Rough figures, taken from calculations and perturbed at random

We ran approximate hybrid DFT (HSE06) on the (S_N + V_N) complex in c-BN (remark: S_N–v_N(-2) can rearrange into a lower defect; S_N–v_N(-2) has rearranged away from the named sites; S_N–v_N can rearrange into a lower defect; v_N can rearrange into a lower defect) and found that its complex binding energy (S_N⁺¹ + V_N⁻¹ + 2 e⁻ → (S_N–V_N)⁻², energy cost of separating the pair) is 4.04 eV.

When the (Ga_Ti + V_O) complex in rutile TiO₂ is calculated with approximate hybrid DFT (HSE06) (remark: sensitive to the host's soft mode), the complex binding energy (Ga_Ti⁰ + V_O⁺² → (Ga_Ti–V_O)⁺², energy cost of separating the pair) is 0.49 eV.

We ran approximate hybrid DFT (HSE06) on Al on Zn's site next to Li on Zn's site in InGaZnO4 (P2/m) (an ordered alloy) and found that its complex binding energy (Al_Zn⁺¹ + Li_Zn⁻¹ → (Al_Zn–Li_Zn)⁰, energy cost of separating the pair) is 0.45 eV.

We ran approximate hybrid DFT (HSE06) on the (N_Te + V_Zn) complex in ZnTe (zinc telluride) (remark: N_Te–v_Zn can rearrange into a lower defect) and found that its complex binding energy (neutral defects, energy cost of separating the pair) is 0.49 eV.

When the (Au_Si + P_Si) complex in Si is calculated with approximate hybrid DFT (HSE06), the complex binding energy (Fermi level at the valence band maximum, energy cost of separating the pair) is -0.13 eV.

We ran approximate hybrid DFT (HSE06) on the (Al_Zr + V_O) complex in m-ZrO₂ and found that its complex binding energy (neutral defects, energy cost of separating the pair) is 3.56 eV.

When La on Hf's site next to Mg on Hf's site in HfO2 (Pca21) is calculated with approximate hybrid DFT (HSE06) (remark: the host may rearrange around La_Hf–Mg_Hf(+2); the host may rearrange around La_Hf(+1); the host may rearrange around Mg_Hf(+1)), the complex binding energy (La_Hf⁺¹ + Mg_Hf⁺¹ → (La_Hf–Mg_Hf)⁺², energy cost of separating the pair) is 0.99 eV.

We ran approximate hybrid DFT (HSE06) on Al on In's site next to Ga on In's site in bixbyite In2O3 (Ia-3) and found that its complex binding energy (Al_In⁰ + Ga_In⁰ → (Al_In–Ga_In)⁰, energy cost of separating the pair) is -0.13 eV.

We ran approximate hybrid DFT (HSE06) on the (Ge_Si + Cᵢ) complex in 4H-SiC and found that its complex binding energy (Ge_Si⁰ + Cᵢ⁰ → (Ge_Si–Cᵢ)⁰, energy cost of separating the pair) is -0.19 eV.

We ran approximate hybrid DFT (HSE06) on the (W_Hf + Oᵢ) complex in ordered Hf₀.₅Zr₀.₅O₂ (#7) (atomically ordered alloy) and found that its complex binding energy (neutral defects, energy cost of separating the pair) is 2.59 eV.

We ran approximate hybrid DFT (HSE06) on the (Nb_W + V_W) complex in 2H-WSe₂ and found that its complex binding energy (Nb_W⁻¹ + V_W⁻² → (Nb_W–V_W)⁻³, energy cost of separating the pair) is -0.46 eV.

We ran approximate hybrid DFT (HSE06) on S on As's site next to S on As's site in CuAu-I ordered InGaAs2 (P-4m2) (an ordered alloy) and found that its complex binding energy (S_As⁺¹ + S_As⁺¹ → (S_As–S_As)⁺², energy cost of separating the pair) is -0.27 eV.

We ran approximate hybrid DFT (HSE06) on the (Ga_Al + Ti_Al) complex in AlN (aluminum nitride) and found that its complex binding energy (neutral defects, energy cost of separating the pair) is -0.36 eV.

When the (S_O + Gaᵢ) complex in monoclinic Ga₂O₃ is calculated with approximate hybrid DFT (HSE06), the complex binding energy (S_O⁰ + Gaᵢ⁺¹ → (S_O–Gaᵢ)⁺¹, energy cost of separating the pair) is -0.01 eV.

When the (P_Si + Y_Hf) complex in HfSiO₄ (#141) is calculated with approximate hybrid DFT (HSE06) (remark: some electrons of P_Si–Y_Hf(-4) may be the host's own; P_Si–Y_Hf(-4) may not be converged; some electrons of P_Si(-3) may be the host's own), the complex binding energy (P_Si⁻³ + Y_Hf⁻¹ → (P_Si–Y_Hf)⁻⁴, energy cost of separating the pair) is -0.17 eV.

We ran approximate hybrid DFT (HSE06) on the (Be_In + C_P) complex in InP (indium phosphide) and found that its complex binding energy (Be_In⁻¹ + C_P⁻¹ → (Be_In–C_P)⁻², energy cost of separating the pair) is -0.9 eV.